Provenance: each value below was estimated by a machine-learned model emulating the named method, and none was calculated or measured. Some random noise has been added.

In this work, the neutral-pair binding energy for C occupying one Si site paired with one Ta atom in an interstitial position at nearest-neighbour distance in SiGe at the ML-predicted HSE06 level is 0.5 eV.
Applied to the Li_Si substitutional defect in the first coordination shell of a single vanadium atom replacing Si in Si (Fd-3m), ML-predicted HSE06 gives the neutral-state binding energy as 3.1 eV.
With the ML-predicted HSE06 functional, the pair stabilization energy (energy saved by combining two neutral defects into a neutral complex) for a defect pair in silicon with the Fe_i defect next to the Ta_i defect works out to about 1.57 eV.
The ML-predicted HSE06 prediction for the pairing energy (isolated neutral defects minus neutral pair, positive if bound) of Ag substituting for Ge with Ru at a site normally held by Si as its nearest neighbour in SiGe (F-43m) is 0.4 eV.
Modelling the vacancy-centred N4V cluster in Ge (Fd-3m) with an interstitial Pt atom attached with ML-predicted HSE06, one finds that the attachment energy (one extra neutral interstitial joining a neutral cluster, positive if bound) is 0.84 eV.
Method: ML-predicted HSE06; property: pairwise binding energy; structure: the Au interstitial and the Ni_i defect side by side in Si (Fd-3m) (remark: all defects neutral); value: 0.6 eV.
Turning to O on the Ge sublattice paired with one Pt atom in an interstitial position at nearest-neighbour distance in SiGe, the ML-predicted HSE06 neutral-pair binding energy (positive when the pair is more stable than its separate neutral parts) amounts to 2.5 eV.
Within the ML-predicted HSE06 approximation, the pair binding energy (energy of the isolated neutral defects minus that of the neutral pair) for the centre in SiGe (F-43m) resulting from the capture of a single Cu interstitial by the Si vacancy takes the value 3.1 eV.
System: the P_Si substitutional defect and a single Li atom replacing Si side by side in SiGe; functional: ML-predicted HSE06; pair binding energy (energy of the isolated neutral defects minus that of the neutral pair): 1.48 eV.
The ML-predicted HSE06 prediction for the binding energy of the added interstitial of the complex formed when the Au_i defect joins a complex of one vacancy and four Zn on adjoining lattice sites in Ge (remark: all defects neutral) is about 3.88 eV.
For the binding energy (neutral pair relative to its separate neutral parts, positive if bound) for Zn on the Ge sublattice with the Zn interstitial as its nearest neighbour in SiGe (F-43m), the ML-predicted HSE06 value is 1.83 eV.
ML-predicted HSE06 predicts the pairing energy (isolated neutral defects minus neutral pair, positive if bound) for Hf at a site normally held by Si as a nearest neighbour of Zr substituting for Ge in SiGe, ordered as zinc blende (the real alloy is random) to be 1.86 eV.
For the interstitial binding energy (relative to the existing neutral cluster and a distant neutral interstitial, positive if bound) of the dopant-decorated vacancy P2V in Ge after capturing interstitial Ag, ML-predicted HSE06 yields 3.53 eV.
For one Zr atom in an interstitial position directly beside Ti on the Si sublattice in Si, ML-predicted HSE06 gives the neutral binding energy (referenced to the two isolated neutral defects, positive if pairing is favoured) as 1.55 eV.
Based on ML-predicted HSE06, the binding energy (drop in energy from two distant neutral defects to one neutral pair) for Mg on the Ge sublattice and Nb at an interstitial site on neighbouring sites in Ge is estimated at 1.85 eV.
